Estimates for ideal, clean interfaces

Q: What does ML-estimated r2SCAN+rVV10 give for C40 TaGe2(10-10) on orthorhombic BiInO3(010) (remark: this method failed a lab check: work of separation)?
A: The work of separation is 2.1 J/m².

Task: estimate the ML-estimated r2SCAN+rVV10 result for tetragonal MoSi2(110) on bcc Nb(100).
Answer: work of separation 4.14 J/m²

Task: estimate the ML-estimated r2SCAN+rVV10 result for bcc Na(111) on cubic LaB6(111).
Answer: work of separation 1.11 J/m²

Q: What does ML-estimated r2SCAN+rVV10 give for rhombohedral PtTe(0001) on orthorhombic TiGe2(010)?
A: The work of separation is 0.84 J/m².

Q: What does ML-estimated r2SCAN+rVV10 give for hexagonal NbN(10-11) on tetragonal AcOCl(001) (remark: this method failed a lab check: work of separation)?
A: The work of separation is 0.73 J/m².

Q: What does ML-estimated r2SCAN+rVV10 give for hexagonal La(0001) on zircon-type NbBO4(110) (remark: this method failed a lab check: work of separation)?
A: The work of separation is 2.08 J/m².

Task: estimate the ML-estimated r2SCAN+rVV10 result for rhombohedral LaCuO3(01-12) on perovskite GdScO3(100) (remark: this method failed a lab check: work of separation).
Answer: work of separation 2.43 J/m²

Q: What does ML-estimated r2SCAN+rVV10 give for rhombohedral perovskite-type LaAlO3(10−14) covered by Pt(001) (remark: this method failed a lab check: a work of adhesion's change between two substrates)?
A: The work of separation is 1.56 J/m².

Task: estimate the ML-estimated r2SCAN+rVV10 result for B2 YAg(110) on fcc Cu(100).
Answer: work of separation 2.77 J/m²

Q: What does ML-estimated r2SCAN+rVV10 give for Zr-terminated 211 MAX-type Zr2SnC(0001) covered by TiAl(101) (remark: this method has passed no lab check, and failed one on pairs that react)?
A: The work of separation is 3.63 J/m².

Q: What does ML-estimated r2SCAN+rVV10 give for hexagonal Sc5Ge3(10-10) on L12 ScRh3(100)?
A: The work of separation is 4.66 J/m².

Task: estimate the ML-estimated r2SCAN+rVV10 result for β′-TaRu(111) on C49 ZrSi2(010).
Answer: work of separation 4.94 J/m²

Task: estimate the ML-estimated r2SCAN+rVV10 result for hexagonal Sr(0001) on hexagonal ScB2(11-20).
Answer: work of separation 1.96 J/m²

Q: What does ML-estimated r2SCAN+rVV10 give for I4/m Ti5Te4(110) on P-3m1 SrZn2As2(0001) (remark: this method failed a lab check: work of separation)?
A: The work of separation is 0.66 J/m².

Task: estimate the ML-estimated r2SCAN+rVV10 result for orthorhombic AlO2H(100) on cubic NaCl(100).
Answer: work of separation 0.34 J/m²

Task: estimate the ML-estimated r2SCAN+rVV10 result for Immm V3B4(110) on P42/mnm CrO2(110).
Answer: work of separation 3.26 J/m²

Q: What does ML-estimated r2SCAN+rVV10 give for Pm-3m ThTe(110) on Pm-3m TaIr3(111)?
A: The work of separation is 3.03 J/m².

Q: What does ML-estimated r2SCAN+rVV10 give for tetragonal MgF2(110) on cubic BP(110)?
A: The work of separation is 0.33 J/m².

Q: What does ML-estimated r2SCAN+rVV10 give for hexagonal WN(0001) on rock-salt HgPo(110)?
A: The work of separation is 2.49 J/m².

Task: estimate the ML-estimated r2SCAN+rVV10 result for hexagonal TaSi2(0001) on hexagonal ZrB2(0001).
Answer: work of separation 4.88 J/m²

Task: estimate the ML-estimated r2SCAN+rVV10 result for C-terminated antiperovskite-type Ti3AlC(001) covered by In(101) (remark: this method has passed no lab check, and failed one on pairs that react).
Answer: work of separation 2.07 J/m²

Task: estimate the ML-estimated r2SCAN+rVV10 result for cubic YH2(111) on cubic K2SiF6(111) (remark: this method failed a lab check: work of separation).
Answer: work of separation 0.17 J/m²

Q: What does ML-estimated r2SCAN+rVV10 give for Pm-3m CoAl(100) on Fm-3m Co2FeSi(111)?
A: The work of separation is 5.84 J/m².

Q: What does ML-estimated r2SCAN+rVV10 give for orthorhombic Y3Ge5(001) on body-centered tetragonal In(001)?
A: The work of separation is 1.16 J/m².

Task: estimate the ML-estimated r2SCAN+rVV10 result for kesterite Cu2ZnSnS4(001) on spinel MgIn2S4(100).
Answer: work of separation 0.83 J/m²

Task: estimate the ML-estimated r2SCAN+rVV10 result for tetragonal MnIr(110) on orthorhombic La3TaO7(001) (remark: this method failed a lab check: work of separation).
Answer: work of separation 1.82 J/m²

Task: estimate the ML-estimated r2SCAN+rVV10 result for P63/mmc Al5C3N(0001) on F-43m ZnTe(111)A.
Answer: work of separation 0.39 J/m²

Task: estimate the ML-estimated r2SCAN+rVV10 result for fcc Co(100) on orthorhombic CaTi2O4(010).
Answer: work of separation 2.75 J/m²

Q: What does ML-estimated r2SCAN+rVV10 give for P63/mmc Ru2B3(10-10) on Fd-3m LaMg2(110)?
A: The work of separation is 3.12 J/m².

Task: estimate the ML-estimated r2SCAN+rVV10 result for cubic TiIr3(111) on rhombohedral Ba3Nb2O8(0001) (remark: this method failed a lab check: work of separation).
Answer: work of separation 0.48 J/m²

Task: estimate the ML-estimated r2SCAN+rVV10 result for ferroelectric orthorhombic HfO2(100) on cubic BeSe(100).
Answer: work of separation 1.94 J/m²

Task: estimate the ML-estimated r2SCAN+rVV10 result for rock-salt HgPo(100) on monoclinic ScTaO4(010) (remark: this method failed a lab check: work of separation).
Answer: work of separation 0.44 J/m²